Within ML-DFT-HSE06, a S-on-Ga antisite in tetragonal CdGa<sub>2</sub>S<sub>4</sub> (I-4) (remark: further charges may be stable) is found to have a (1+/0) defect level above the top of the valence band of 1.23 eV.
Tb on Sr's site in Ba6Sr3Al2In4P12 (P-1) was studied in ML-r2SCAN+rVV10 with HSE06 band edges (remark: further charges may be stable; 4f levels left out), where its (1+/0) defect level above the top of the valence band equals 1.68 eV.
An O vacancy in cubic ZnIn<sub>2</sub>O<sub>4</sub> (Fd-3m) was studied in ML-DFT-HSE06 (remark: further charges may be stable), where its (1+/0) defect level above the top of the valence band equals 2.59 eV.
Within ML-r2SCAN with HSE06 band edges, B-site Be in tetragonal BPO<sub>4</sub> (I-4) (remark: further charges may be stable) is found to have a (1+/0) defect level above the top of the valence band of 1.10 eV.
Within ML-DFT-HSE06, V on Cu's site in SrCuScSe2S (Cmcm) (remark: further charges may be stable) is found to have a (1+/0) defect level above the top of the valence band of 1.28 eV.
Within ML-DD-RSH-CAM, interstitial S in AgAlS2 (Pna21) (remark: further charges may be stable) is found to have a (1+/0) defect level above the top of the valence band of 0.89 eV.
Within ML-r2SCAN with HSE06 band edges, a H vacancy in monoclinic CaH<sub>2</sub>As<sub>2</sub>O<sub>7</sub> (C2/c) (remark: further charges may be stable) is found to have a (1+/0) defect level above the top of the valence band of 1.26 eV.
A F vacancy defect (Vac_F) in B₄Ir₃RhCl₁₈F₆ (No. 15) was studied in ML-DD-RSH-CAM (remark: further charges may be stable), where its (1+/0) defect level above the top of the valence band equals 1.78 eV.
Within ML-DD-RSH-CAM, Mg-site Li in orthorhombic Cs<sub>4</sub>Mg<sub>3</sub>H<sub>10</sub> (Cmce) (remark: further charges may be stable) is found to have a (1+/0) defect level above the top of the valence band of 1.69 eV.
H in an interstitial position in monoclinic ZnWO<sub>4</sub> was studied in ML-r2SCAN with HSE06 band edges (remark: further charges may be stable), where its (1+/0) defect level above the top of the valence band equals 3.92 eV.
Nb-site Mo in monoclinic Sr<sub>2</sub>InNbO<sub>6</sub> (P2<sub>1</sub>/c) was studied in ML-r2SCAN with HSE06 band edges (remark: further charges may be stable), where its (1+/0) defect level above the top of the valence band equals 3.67 eV.
The O self-interstitial in tetragonal Lu<sub>3</sub>UGaO<sub>9</sub> (P-4m2) was studied in ML-DFT-HSE06 (remark: further charges may be stable), where its (1+/0) defect level above the top of the valence band equals 0.82 eV.
Within ML-DFT-HSE06, the P self-interstitial in tetragonal BaGe<sub>2</sub>P<sub>2</sub> (P4<sub>2</sub>mc) (remark: further charges may be stable) is found to have a (1+/0) defect level above the top of the valence band of 0.63 eV.
H in an interstitial position in tetragonal YVO<sub>4</sub> (I4<sub>1</sub>/a) was studied in ML-DD-RSH-CAM (remark: further charges may be stable), where its (1+/0) defect level above the top of the valence band equals 2.65 eV.
Within ML-r2SCAN with HSE06 band edges, N-site C in orthorhombic BaSiN<sub>2</sub> (Cmce) (remark: further charges may be stable) is found to have a (1+/0) defect level above the top of the valence band of 0.57 eV.
Within ML-DFT-HSE06, In-site Al in hexagonal InN (P6<sub>3</sub>mc) (remark: further charges may be stable) is found to have a (1+/0) defect level above the top of the valence band of 0.01 eV.
O-site F in triclinic Na<sub>2</sub>UO<sub>4</sub> (P-1) was studied in ML-DFT-HSE06 (remark: further charges may be stable), where its (1+/0) defect level above the top of the valence band equals 2.24 eV.
The O self-interstitial in tetragonal YPO<sub>4</sub> (I4<sub>1</sub>/amd) was studied in ML-r2SCAN with HSE06 band edges (remark: further charges may be stable), where its (1+/0) defect level above the top of the valence band equals 1.05 eV.
Within ML-DFT-HSE06, Cu-site Ho in triclinic BiCuW<sub>2</sub>O<sub>8</sub> (P-1) (remark: further charges may be stable; 4f levels left out) is found to have a (1+/0) defect level above the top of the valence band of 1.89 eV.
Within ML-r2SCAN+rVV10 with HSE06 band edges, F-site Cl in triclinic Te<sub>2</sub>O<sub>3</sub>F<sub>2</sub> (P-1) (remark: further charges may be stable) is found to have a (1+/0) defect level above the top of the valence band of 0.98 eV.
Within ML-DD-RSH-CAM, a N vacancy in triclinic C<sub>8</sub>H<sub>16</sub>N<sub>2</sub>O<sub>2</sub> (P1) (remark: further charges may be stable) is found to have a (1+/0) defect level above the top of the valence band of 3.05 eV.
Fe on Zr's site in TiZrO4 (Cm) was studied in ML-DFT-HSE06 (remark: further charges may be stable), where its (1+/0) defect level above the top of the valence band equals 0.73 eV.
Within ML-DD-RSH-CAM, a Ga-on-Sn antisite in orthorhombic Ga<sub>2</sub>Ti<sub>2</sub>Sn<sub>2</sub>O<sub>9</sub> (C222<sub>1</sub>) (remark: further charges may be stable) is found to have a (1+/0) defect level above the top of the valence band of 2.05 eV.
Within ML-DFT-HSE06, Ba-site Nd in monoclinic BaPO<sub>3</sub>F (P2<sub>1</sub>/c) (remark: further charges may be stable; 4f levels left out) is found to have a (1+/0) defect level above the top of the valence band of 6.27 eV.